chromium monoboride/diamond(001) Schottky junction; ML-DFT (r2SCAN); interfacial energy per unit area (γ_int) 4.7 J/m²
MgY on InGaP2(001); ML-DFT (r2SCAN); interfacial energy per unit area (γ_int) -2.2 J/m²